monoclinic Ba6Mg3CdO16 (space group Cm) was studied in ML-r2SCAN+rVV10, where its shear modulus equals 44.1 GPa.

Within ML-r²SCAN, FeBeP (space group Cm) is found to have a shear modulus of 85 GPa.

Within ML-r²SCAN, orthorhombic CaPdCuGe2 (space group Pmm2) is found to have a shear modulus of 33.2 GPa.

Within ML-r2SCAN+rVV10, trigonal Ni3In2F8 (space group P3) is found to have a shear modulus of 13.5 GPa.

Sc4Hf3Th2C6N2HF (space group R3m) was studied in ML-r²SCAN, where its shear modulus equals 110 GPa.

Within ML-r²SCAN, orthorhombic EuAg2F4 (space group Pnma) is found to have a shear modulus of 14.6 GPa.

Ca2PdNi2 (space group Immm) was studied in ML-r²SCAN, where its shear modulus equals 32.0 GPa.

trigonal CsIrS2 (space group P-3m1) was studied in ML-r²SCAN, where its shear modulus equals 38.2 GPa.

monoclinic NaYSn4 (space group C2/m) was studied in ML-r²SCAN, where its shear modulus equals 23.5 GPa.

Within ML-r²SCAN, orthorhombic Sr9Nb5Zn6Cu9Rh (space group Cmcm) is found to have a shear modulus of 22.5 GPa.

In2TeSe2 (space group Cc) was studied in ML-r²SCAN, where its shear modulus equals 13.3 GPa.

Within ML-r²SCAN, tetragonal BaAu2InSi (space group P4/nmm) is found to have a shear modulus of 30.1 GPa.